Estimates for ideal, clean interfaces

{"formula": "BaAl₂O₄(0001) deposited on FeAs₂(010)", "xc": "ML-predicted r2SCAN+rVV10", "work of separation [J/m^2]": 0.77}
{"formula": "Ta(110) on IrO2(100) (rutile structure)", "xc": "ML-predicted r2SCAN+rVV10", "remark": "this method has passed no lab check, and failed one on pairs that react", "work of separation [J/m^2]": 5.5}
{"formula": "Pd(100) deposited on TiSe(10-10)", "xc": "ML-predicted r2SCAN+rVV10", "work of separation [J/m^2]": 2.67}
{"formula": "Li(100) deposited on YGe(010)", "xc": "ML-predicted r2SCAN+rVV10", "work of separation [J/m^2]": 1.55}
{"formula": "cubic TaN(100) deposited on Ti₂GaC(0001)", "xc": "ML-predicted r2SCAN+rVV10", "work of separation [J/m^2]": 4.16}
{"formula": "Pm-3m HoRh(111) on P42/mnm TaO2(100)", "xc": "ML-predicted r2SCAN+rVV10", "work of separation [J/m^2]": 2.2}
{"formula": "NbAs(101) deposited on RbCl(100)", "xc": "ML-predicted r2SCAN+rVV10", "remark": "this method failed a lab check: work of separation", "work of separation [J/m^2]": 0.37}
{"formula": "SrAg₅(0001) deposited on TmAu(111)", "xc": "ML-predicted r2SCAN+rVV10", "work of separation [J/m^2]": 2.12}
{"formula": "I4/mmm HfH2(101) on Pm-3m LaSn3(110)", "xc": "ML-predicted r2SCAN+rVV10", "work of separation [J/m^2]": 1.58}
{"formula": "CuAl(10-1) deposited on NbRu(111)", "xc": "ML-predicted r2SCAN+rVV10", "work of separation [J/m^2]": 4.59}
{"formula": "DyH₂(111) deposited on Er(0001)", "xc": "ML-predicted r2SCAN+rVV10", "work of separation [J/m^2]": 2.13}
{"formula": "YPd₃(100) deposited on LaPb₃(110)", "xc": "ML-predicted r2SCAN+rVV10", "work of separation [J/m^2]": 2.48}
{"formula": "Ir₂Si(001) deposited on ilmenite-type CaSnO₃(10-14)", "xc": "ML-predicted r2SCAN+rVV10", "remark": "this method failed a lab check: work of separation", "work of separation [J/m^2]": 1.92}
{"formula": "I41/amd Sn(100) on Fd-3m MgAl2O4(111)", "xc": "ML-predicted r2SCAN+rVV10", "remark": "this method failed a lab check: work of separation", "work of separation [J/m^2]": 1.76}
{"formula": "Im-3m V(110) on Pm-3m ZrRu(111)", "xc": "ML-predicted r2SCAN+rVV10", "work of separation [J/m^2]": 4.72}
{"formula": "cubic CdSe(110) deposited on PbS(110)", "xc": "ML-predicted r2SCAN+rVV10", "work of separation [J/m^2]": 0.87}
{"formula": "CuAlSe₂(110) deposited on ZrGeTe₄(010)", "xc": "ML-predicted r2SCAN+rVV10", "work of separation [J/m^2]": 0.34}
{"formula": "SmRh(111) deposited on PdTe₂(0001)", "xc": "ML-predicted r2SCAN+rVV10", "work of separation [J/m^2]": 2.26}
{"formula": "V₃B₂(110) deposited on ErAs(100)", "xc": "ML-predicted r2SCAN+rVV10", "work of separation [J/m^2]": 2.73}
{"formula": "hexagonal C(0001) deposited on Al(100)", "xc": "ML-predicted r2SCAN+rVV10", "work of separation [J/m^2]": 0.23}
{"formula": "Na₃P(0001) deposited on Bi₂Se₃(0001)", "xc": "ML-predicted r2SCAN+rVV10", "work of separation [J/m^2]": 0.48}
{"formula": "Bi₂GeTe₄(0001) deposited on WO₃(001)", "xc": "ML-predicted r2SCAN+rVV10", "work of separation [J/m^2]": 0.25}
{"formula": "MgF₂(100) deposited on Gd₃GaO₆(110)", "xc": "ML-predicted r2SCAN+rVV10", "work of separation [J/m^2]": 0.98}
{"formula": "Ru₂Si(001) deposited on LuRh₂(100)", "xc": "ML-predicted r2SCAN+rVV10", "work of separation [J/m^2]": 3.85}